Predictions of a model fitted to DFT for materials that may not exist (not first-principles results).

When NiRu on amorphous SiO2 is calculated with ML-r2SCAN meta-GGA (remark: a learned potential made the glass; this method failed a lab check), the effective gate work function φ_m,eff is 4.35 eV.
We ran ML-r2SCAN meta-GGA on a largely disordered AgZr gate electrode on HfSiO4 (remark: a learned potential made the glass; this method failed a lab check) and found that its effective gate work function φ_m,eff is 3.88 eV.